Estimated by a model fitted to DFT

gallium nitride (GaN), Ge(Ga)–Nb(Ga) by estimated HSE06 hybrid DFT => complex binding energy for Ge(Ga)^{+} + Nb(Ga)^{2+} ⇌ (Ge(Ga)–Nb(Ga))^{3+} (energy released on pairing) -0.88 eV
zinc selenide (ZnSe), S diffusing interstitially, charge state 0 by surrogate r2SCAN meta-GGA => migration barrier 0.68 eV
4H-SiC in P63mc, B(C)–Se(C) by estimated HSE06 hybrid DFT => complex binding energy for B(C)^{-} + Se(C)^{2+} ⇌ (B(C)–Se(C))^{+} (energy released on pairing) 1.02 eV
ceria (CeO2) in Fm-3m, Zn on Ce's site next to interstitial F by surrogate HSE06 hybrid DFT => complex binding energy for Zn(Ce)^{-} + F(i)^{0} ⇌ (Zn(Ce)–F(i))^{-} (energy released on pairing) 1.34 eV
beta-Si3N4, In(Si)–In(Si) by ML-HSE06 hybrid DFT => complex binding energy for neutral pair from neutral constituents (energy released on pairing) 0.38 eV
zinc-blende InP in F-43m, Cd on In's site next to Ge on In's site by ML-predicted HSE06 hybrid DFT => complex binding energy for EF at midgap (energy released on pairing) 0.32 eV
tetragonal SrTiO3, C(Sr)–Y(Ti) by estimated HSE06 hybrid DFT (remark: shallow levels aren't counted) => (−/3−) transition level above the valence band 3.2 eV
gallium arsenide (GaAs), V(As)–K(i) by ML-predicted HSE06 hybrid DFT (remark: shallow levels aren't counted) => (0/2−) transition level below the conduction band 0.08 eV
rhombohedral perovskite LaAlO3, Si(La)–Zn(La) by ML-predicted HSE06 hybrid DFT (remark: shallow levels aren't counted) => (3+/2+) triple donor level above the valence band 0.04 eV
h-BN in P63/mmc, Se on N's site next to interstitial F by ML-estimated HSE06 hybrid DFT => complex binding energy for EF at midgap (energy released on pairing) 1.83 eV
monoclinic HfO2, Li(Hf)–Fe(i) by surrogate HSE06 hybrid DFT => complex binding energy for Li(Hf)^{0} + Fe(i)^{3+} ⇌ (Li(Hf)–Fe(i))^{3+} (energy released on pairing) 2.27 eV
wurtzite AlN in P63mc, Br on N's site next to Sn on Al's site by ML-estimated HSE06 hybrid DFT => complex binding energy for Br(N)^{2+} + Sn(Al)^{+} ⇌ (Br(N)–Sn(Al))^{3+} (energy released on pairing) -1.39 eV